| formula | method | remark | mass density (ρ) [g cm⁻³] |
|---|---|---|---|
| Hf₁₆Ta₁₂.₂Si₃.₁O₆₈.₇ glass | ML-r²SCAN+rVV10 | a learned potential made the glass | 7.98 |
| In₂₂.₄W₉.₃Ga₂.₈O₆₅.₆ glass | ML-r²SCAN+rVV10 | a learned potential made the glass | 6.77 |
| Ge₃₉Ta₁.₆O₁₃.₆N₄₅.₇ glass | ML-r²SCAN+rVV10 | a learned potential made the glass | 4.98 |
| Si₃₆.₆Mg₂.₈O₃₀.₃N₃₀.₃ glass | ML-r²SCAN+rVV10 | a learned potential made the glass | 2.76 |
| zinc-gallium-selenium glass (34 at.% Zn, 10 at.% Ga and 56 at.% Se) | ML-r²SCAN+rVV10 | a learned potential made the glass | 4.86 |
| amorphous Zr85Ba15 oxide | ML-r²SCAN+rVV10 | a learned potential made the glass | 5.41 |
| Sn₂₇.₁Zn₅.₆Zr₂.₅O₆₄.₈ glass | ML-r²SCAN+rVV10 | a learned potential made the glass | 6.39 |
| B₂₅.₁Si₇.₁Sn₅.₃O₆₂.₅ glass | ML-r²SCAN+rVV10 | a learned potential made the glass | 2.61 |